Estimates, from a fitted model

Columns: ML-estimated volume per atom [Å³]; ML-estimated rigidity [GPa]
CsAg2RhSe4, 26.9 11.5
Mn-Ga-Ir compound MnGaIr, 14.32 67
C4H9INO3P, 11.43 6.5
CeSeF (P4/nmm), 20.3 42.5
Yb-Ga-Mn compound YbGa2Mn, 18.30 42.3
Ca2C2N3, 15.61 22.1
La-Re-Sn compound La2Re3Sn5 (P4/mnc), 22.8 48.3
Ta3Mg5La7BaO24, 12.94 80
Zn0.8Mn2.2O4, 10.70 62
Mg7S12Ba, 21.0 28.5
K-Be compound KBe13, 10.29 92
H6Si8CrO4 (P-1), 14.79 18.8
Bi5Cl5Dy9, 27.4 23.5
Fe2BSeSO10, 12.04 30.5
LiMgPbPd, 17.74 28.4
MnNaH4F3O2, 10.13 18.1
Nd3MnGaS7 (neodymium manganese gallium sulfide), 21.8 32.1
Al0.8Ga1.2O3, 9.64 106
Gd2FeC2 (gadolinium iron carbide), 16.08 55
HfSr2Si2O8, 13.70 55
C6O2HoClF4, 15.45 8.5
La3SrHMnO8, 13.23 58
Li2GeCu (F-43m), 13.24 38.2
KCoCl3 (potassium cobalt chloride), 24.3 10.0